A fitted model's guesses for materials that may not exist (not calculations).

ML-DFT-r2SCAN run on SrAl2Se2S2 in No. 66, temp. 300 K finished: phononic part of the thermal conductivity = 2.8 W m-1 K-1
ML-DFT-r2SCAN run on samarium aluminum tin oxide (SmAlSnO5) in No. 15, temp. 300 K finished: phononic part of the thermal conductivity = 5 W m-1 K-1